About these data: all values are estimated by a machine-learned model of the named method and are neither calculated nor measured. Some random noise has been added.

Estimated segregation energy (negative when the best interface site is more stable than a site inside the semiconductor) for the Au interstitial at the buried interface of Mo3Ge-covered Si(111) (remark: an idealized interface) (ML-estimated r2SCAN): -2.4 eV.
With the ML-estimated r2SCAN functional, the best-site segregation energy (interface minus semiconductor interior) for a single Li interstitial sitting between the V2C film and the Si(001) surface (remark: an idealized interface) works out to about -0.5 eV.
ML-estimated r2SCAN puts the interface segregation energy (referenced to the dopant inside the semiconductor, negative if the best interface site attracts it) for one Ge atom in place of a host Si atom at the interface of Si(110) with an overlayer of Lu (remark: an idealized interface) at -0.22 eV.
The ML-estimated HSE06 number for the neutral-pair binding energy (positive when the pair is more stable than its separate neutral parts) of substitutional Ru on the Ge site and an interstitial Mn atom on neighbouring sites in germanium is 1.6 eV.
The short answer is that the ML-estimated HSE06 pair dissociation energy (energy needed to split the neutral pair into isolated neutral defects) for the 1NN complex of Ag on a host lattice site with B occupying one Si site in silicon is about 0.04 eV.
The ML-estimated HSE06 defect-defect binding energy for the first-neighbour pair formed by the Nb_Zn substitutional defect and the Hf_i defect in ZnTe (F-43m) (remark: all defects neutral) is 1.6 eV.
Note on an overlayer of Sn(100) on rock salt-type HfN(001) with 9.8e14 atoms/cm² of B at the buried interface (remark: this method has passed no lab check, and failed one on pairs that react): separation energy per unit area (after relaxation, impurity kept on the side that minimizes the energy) with ML-estimated r2SCAN+rVV10 is 2.01 J/m2.
Checked the ML-estimated HSE06 total binding energy (neutral cluster relative to all its separate neutral parts, positive if bound) for a vacant site bordered by three Te and one Be in substitutional positions in silicon and got 10.3 eV.
Method: ML-estimated HSE06; property: pair binding energy; structure: C at a site normally held by O and Ta occupying one In site in adjacent positions in the bixbyite In2O3 lattice (remark: all defects neutral); value: 1.0 eV.
Property: dopant segregation energy (positive if the dopant prefers the semiconductor interior to every interface site); system: Zn occupying one Si site located at the SiGe(001)/Ni3Ge (Cu3Au type) boundary (remark: an idealized interface); ML-estimated r2SCAN value: -0.7 eV.
For reference, the ML-estimated HSE06 pair binding energy for the Br-on-Ge substitution and interstitial Cu on neighbouring sites in SiGe, ordered as zinc blende (the real alloy is random) (remark: all defects neutral) is about 1.68 eV.
As for the Y (hcp)/SiGe(001) interface with substitutional Mg on the Si site (remark: an idealized interface), the best-site segregation energy with ML-estimated r2SCAN comes out at -2.1 eV.
